ML-r2SCAN+rVV10 with HSE06 band edges gives ML PdSe2/RhTe2 (remark: this method failed a lab check) an n-type Schottky barrier height of 1.22 eV.